Estimated by a model fitted to DFT

compound & symmetry & case & theory & remark & result \\
\hline
ZB GaAs & - & copper dopant on a gallium site next to a zirconium dopant on a gallium site & ML-predicted HSE & shallow levels aren't counted & transition level above valence band (0/-1) 0.23 eV \\
zincblende InP & - & beryllium dopant on an indium site next to a hafnium dopant on an indium site & ML-estimated HSE & - & binding energy (positive if they attract) (Fermi level at the conduction band's bottom) 0.29 eV \\
rhombohedral LaAlO$_3$ & R-3c & potassium dopant on a lanthanum site next to nitrogen in an interstitial position & ML-estimated HSE & shallow levels aren't counted & transition level above valence band (0/-1) 1.89 eV \\
ZrO$_2$ (zirconium oxide) & P2$_1$/c & diffusion of interstitial tungsten, monoclinic, singly positive & estimated HSE & - & migration barrier 2.93 eV \\
SiO2 & P3221 & Ge migration by the interstitial mechanism, α-quartz, charge +4 & estimated r²SCAN & - & migration barrier 0.56 eV \\
hafnon (HfSiO$_4$) & - & indium dopant on a hafnium site next to hydrogen in an interstitial position & ML-estimated HSE & - & binding energy (positive if they attract) (between neutral defects) 6.34 eV \\
monoclinic HfO$_2$ & - & tantalum dopant on a hafnium site next to a tungsten dopant on a hafnium site & estimated HSE & shallow levels aren't counted & transition level above valence band (+3/+2) 2.63 eV \\
InGaZnO$_4$ (indium gallium zinc oxide) & P2/m & magnesium dopant on an indium site next to a tantalum dopant on a gallium site, modeled as an ordered alloy & ML-HSE & - & binding energy (positive if they attract) (Mg_In(-1) + Ta_Ga(+2) → Mg_In–Ta_Ga(+1)) 0.7 eV \\
ordered Hf$_{0.5}$Zr$_{0.5}$O$_2$ & Pc & boron dopant on a hafnium site next to a cadmium dopant on a zirconium site, modeled as an ordered alloy & ML-estimated HSE & - & binding energy (positive if they attract) (Fermi level at the conduction band's bottom) -0.32 eV \\
GeO$_2$ & P4$_2$/mnm & diffusion of interstitial sulfur, rutile, doubly positive & ML-estimated HSE & - & migration barrier 1.64 eV \\
BN & F-43m & diffusion of interstitial iodine, zinc-blende, singly positive & ML-r²SCAN & - & migration barrier 2.55 eV \\
alpha-Al$_2$O$_3$ & - & lanthanum dopant on an aluminum site next to a tantalum dopant on an aluminum site & estimated HSE & - & binding energy (positive if they attract) (between neutral defects) 0.47 eV \\
zincblende ZnS & - & hafnium dopant on a zinc site next to manganese in an interstitial position & ML-predicted HSE & shallow levels aren't counted & transition level above valence band (+4/+3) 0.3 eV \\
wurtzite AlN & P6$_3$mc & silicon dopant on an aluminum site next to a tantalum dopant on an aluminum site & surrogate HSE & - & binding energy (positive if they attract) (Fermi level at the valence band's top) -1.03 eV \\
Pt & Fm-3m & Cr migration by the vacancy mechanism, fcc, on Pt's site, paired with a vacancy of Pt & ML-estimated r²SCAN & - & migration barrier 1.21 eV \\
2H-MoS2 & P63/mmc & Ge on Mo's site next to Ge on Mo's site & estimated HSE & shallow levels aren't counted & transition level above valence band (-1/-2) 0.53 eV \\
c-In$_2$O$_3$ & - & calcium dopant on an indium site next to a vacant indium site & surrogate HSE & shallow levels aren't counted & transition level above valence band (0/-1) 1.48 eV \\
ZnO (zinc oxide) & P6$_3$mc & diffusion of interstitial molybdenum, wurtzite, triply positive & ML-r²SCAN & - & migration barrier 1.21 eV \\
rutile TiO$_2$ & - & vacant titanium site next to manganese in an interstitial position & ML-estimated HSE & - & binding energy (positive if they attract) (v_Ti(-4) + Mn_i(+3) → v_Ti–Mn_i(-1)) 2.08 eV \\
cubic Y$_2$O$_3$ & - & carbon dopant on an yttrium site next to a calcium dopant on an yttrium site & estimated HSE & - & binding energy (positive if they attract) (C_Y(+1) + Ca_Y(-1) → C_Y–Ca_Y(0)) 0.62 eV \\
cubic GaP & - & indium dopant on a gallium site next to an antimony dopant on a gallium site & ML-HSE & - & binding energy (positive if they attract) (In_Ga(0) + Sb_Ga(+2) → In_Ga–Sb_Ga(+2)) 0.01 eV \\
4H-SiC & P6$_3$mc & arsenic dopant on a silicon site next to copper in an interstitial position & ML-estimated HSE & - & binding energy (positive if they attract) (As_Si(+1) + Cu_i(-1) → As_Si–Cu_i(0)) 0.69 eV \\
Sc$_2$O$_3$ (scandium oxide) & Ia-3 & diffusion of interstitial hafnium, bixbyite, net charge +4 & ML-estimated r²SCAN & - & migration barrier 2.26 eV \\
rocksalt MgO & - & fluorine dopant on an oxygen site next to a lanthanum dopant on a magnesium site & ML-HSE & shallow levels aren't counted & transition level above valence band (+2/0) 5.98 eV \\
CaF$_2$ (calcium fluoride) & Fm-3m & carbon in an interstitial position next to sodium in an interstitial position & ML-HSE & shallow levels aren't counted & transition level above valence band (0/-1) 9.21 eV \\
YF$_3$ (yttrium fluoride) & Pnma & diffusion of interstitial selenium, orthorhombic, doubly positive & estimated HSE & - & migration barrier 1.28 eV \\
tetragonal SrTiO$_3$ & I4/mcm & vacant titanium site next to beryllium in an interstitial position & ML-predicted HSE & - & binding energy (positive if they attract) (v_Ti(0) + Be_i(+2) → v_Ti–Be_i(+2)) 1.03 eV \\
ordered In$_{0.5}$Ga$_{0.5}$As & P-4m2 & diffusion of interstitial manganese, ordered zinc-blende, singly positive & ML-r²SCAN & - & migration barrier 0.35 eV \\
β-Si$_3$N$_4$ & - & hydrogen in an interstitial position next to lithium in an interstitial position & ML-estimated HSE & shallow levels aren't counted & transition level below conduction band (+2/0) 3.45 eV \\
wurtzite GaN & P6$_3$mc & yttrium dopant on a gallium site next to cobalt in an interstitial position & estimated HSE & - & binding energy (positive if they attract) (Y_Ga(0) + Co_i(+3) → Y_Ga–Co_i(+3)) 0.22 eV \\
cassiterite (SnO$_2$) & - & cadmium dopant on a tin site next to an iron dopant on a tin site & ML-predicted HSE & - & binding energy (positive if they attract) (between neutral defects) 1.32 eV \\
zincblende CdTe & F-43m & bromine dopant on a tellurium site next to a carbon dopant on a cadmium site & ML-HSE & shallow levels aren't counted & transition level above valence band (+1/0) 1.51 eV \\